Estimated by a model fitted to DFT

compound & symmetry & case & theory & remark & result \\
\hline
zincblende gallium arsenide & F$\bar{4}$3m & Y–F complex (Y$_{Ga}$–F$_{i}$) & ML-predicted HSE06 & shallow levels aren't counted & transition level (+1/-1) above E$_v$ 0.18 eV \\
hexagonal lanthanum oxide & P$\bar{3}$m1 & C–Cr complex (C$_{La}$–Cr$_{i}$) & estimated HSE06 & shallow levels aren't counted & transition level (+1/-1) below E$_c$ 1.62 eV \\
wurtzite aluminum nitride & P6$_3$mc & Be–Na complex (Be$_{Al}$–Na$_{Al}$) & estimated HSE06 & - & binding energy of the complex for Fermi energy at the valence band edge (isolated defects minus complex) 0.82 eV \\
zinc-blende InP & F-43m & As on In's site next to interstitial Li & estimated HSE06 & - & binding energy of the complex for As$_{In}^{••}$ + Li$_{i}^{•}$ ⇌ (As$_{In}$-Li$_{i}$)$^{•••}$ (isolated defects minus complex) -0.63 eV \\
β-gallium oxide & C2/m & C$_{i}$ diffusion, 2- charge state & surrogate HSE06 & - & migration barrier 1.54 eV \\
anatase TiO2 & I41/amd & Be on Ti's site next to W on Ti's site & ML-predicted HSE06 & - & binding energy of the complex for neutral pair from neutral constituents (isolated defects minus complex) 5.01 eV \\
zircon-type ZrSiO$_4$ & I4$_1$/amd & S$_{i}$ diffusion, 2+ charge state & ML-estimated r²SCAN & - & migration barrier 1.39 eV \\
α-alumina & - & Cu–Se complex (Cu$_{Al}$–Se$_{O}$) & estimated HSE06 & shallow levels aren't counted & triple donor level (+3/+2) above E$_v$ 0.52 eV \\
4H-silicon carbide & P6$_3$mc & Ag–Na complex (Ag$_{C}$–Na$_{i}$) & ML-estimated HSE06 & - & binding energy of the complex for Ag$_{C}$′ + Na$_{i}^{•}$ ⇌ (Ag$_{C}$-Na$_{i}$)$^{×}$ (isolated defects minus complex) 1.22 eV \\
baddeleyite (zirconia) & - & Mo–Ta complex (Mo$_{Zr}$–Ta$_{Zr}$) & estimated HSE06 & shallow levels aren't counted & double donor level (+2/+1) above E$_v$ 3.08 eV \\
rutile tin dioxide & - & K–H complex (K$_{Sn}$–H$_{i}$) & surrogate HSE06 & shallow levels aren't counted & donor level (+1/0) below E$_c$ 2.4 eV \\
zincblende zinc selenide & F$\bar{4}$3m & Mn–N complex (Mn$_{Zn}$–N$_{Se}$) & estimated HSE06 & - & binding energy of the complex for Fermi energy at the valence band edge (isolated defects minus complex) 0.88 eV \\
rutile germanium dioxide & - & Ca–Sn complex (Ca$_{Ge}$–Sn$_{Ge}$) & ML-predicted HSE06 & - & binding energy of the complex for Fermi energy at the valence band edge (isolated defects minus complex) 0.06 eV \\
α-quartz SiO2 & P3221 & interstitial C next to interstitial Cu & ML-estimated HSE06 & shallow levels aren't counted & triple donor level (+3/+2) above E$_v$ 1.05 eV \\
cubic carbon & Fd$\bar{3}$m & Ge–K complex (Ge$_{C}$–K$_{i}$) & estimated HSE06 & shallow levels aren't counted & transition level (+1/-1) above E$_v$ 5.26 eV \\
monoclinic HfO2 & P21/c & La on Hf's site next to a vacancy of Hf & surrogate HSE06 & - & binding energy of the complex for La$_{Hf}$′ + V$_{Hf}$′′ ⇌ (La$_{Hf}$-V$_{Hf}$)′′′ (isolated defects minus complex) 0.77 eV \\
Si2N2O & Cmc21 & Fe migration by the interstitial mechanism, orthorhombic, charge +3 & estimated HSE06 & - & migration barrier 0.7 eV \\
zincblende gallium phosphide & F$\bar{4}$3m & Zr$_{i}$ diffusion, 2+ charge state & ML-r²SCAN & - & migration barrier 1.71 eV \\
zincblende aluminum arsenide & F$\bar{4}$3m & Ti–Zn complex (Ti$_{Al}$–Zn$_{Al}$) & ML-predicted HSE06 & - & binding energy of the complex for Ti$_{Al}^{•}$ + Zn$_{Al}$′ ⇌ (Ti$_{Al}$-Zn$_{Al}$)$^{×}$ (isolated defects minus complex) 0.39 eV \\
ordered zincblende SiGe & F$\bar{4}$3m & Cr$_{i}$ diffusion, neutral charge state & surrogate r²SCAN & - & migration barrier 0.78 eV \\
monoclinic IGZO & P2/m & Zr–O complex (Zr$_{Ga}$–O$_{i}$), ordered alloy & ML-HSE06 & - & binding energy of the complex for Zr$_{Ga}^{•}$ + O$_{i}^{•}$ ⇌ (Zr$_{Ga}$-O$_{i}$)$^{••}$ (isolated defects minus complex) -0.16 eV \\
monoclinic HZO & Pc & Ta–N complex (Ta$_{Hf}$–N$_{i}$), ordered alloy & ML-estimated HSE06 & shallow levels aren't counted & double acceptor level (-1/-2) above E$_v$ 5.01 eV \\
diamond cubic Si & Fd-3m & interstitial C next to interstitial Co & estimated HSE06 & - & binding energy of the complex for C$_{i}$′ + Co$_{i}^{•}$ ⇌ (C$_{i}$-Co$_{i}$)$^{×}$ (isolated defects minus complex) 1.48 eV \\
wurtzite beryllium oxide & - & F–Zr complex (F$_{O}$–Zr$_{Be}$) & ML-estimated HSE06 & shallow levels aren't counted & transition level (+1/-1) above E$_v$ 6.78 eV \\
wurtzite zinc oxide & - & Li–Sc complex (Li$_{Zn}$–Sc$_{Zn}$) & ML-estimated HSE06 & - & binding energy of the complex for Li$_{Zn}$′ + Sc$_{Zn}^{•}$ ⇌ (Li$_{Zn}$-Sc$_{Zn}$)$^{×}$ (isolated defects minus complex) 0.59 eV \\
hexagonal boron nitride & - & Si–C complex (Si$_{B}$–C$_{i}$) & ML-estimated HSE06 & shallow levels aren't counted & acceptor level (0/-1) above E$_v$ 2.7 eV \\
zincblende cadmium telluride & F$\bar{4}$3m & Ti$_{i}$ diffusion, 1+ charge state & ML-predicted r²SCAN & - & migration barrier 1.07 eV \\
wurtzite GaN & P63mc & K on Ga's site next to O on N's site & ML-HSE06 & shallow levels aren't counted & acceptor level (0/-1) above E$_v$ 0.95 eV \\
rocksalt magnesium oxide & - & Ge–H complex (Ge$_{Mg}$–H$_{i}$) & ML-HSE06 & shallow levels aren't counted & transition level (+3/+1) below E$_c$ 3.27 eV \\
2H-molybdenum disulfide & P6$_3$/mmc & Cl–La complex (Cl$_{S}$–La$_{Mo}$) & ML-HSE06 & shallow levels aren't counted & acceptor level (0/-1) above E$_v$ 1.37 eV \\
tetragonal SrTiO3 & I4/mcm & B on Sr's site next to Se on O's site & estimated HSE06 & shallow levels aren't counted & transition level (+8/+7) above E$_v$ 0.16 eV \\
diamond-cubic Ge & Fd-3m & interstitial Mn next to interstitial N & estimated HSE06 & shallow levels aren't counted & donor level (+1/0) above E$_v$ 0.35 eV \\